compound  space group  method  average imaginary part of the interband relative permittivity (800–2500 nm)
BaZn$_3$Os$_5$Pd$_2$Ru  Pmm2  ML-r2SCAN meta-GGA  45.0
Ta$_3$Mo$_2$Bi$_2$  P4/mmm  ML-r2SCAN meta-GGA  30.1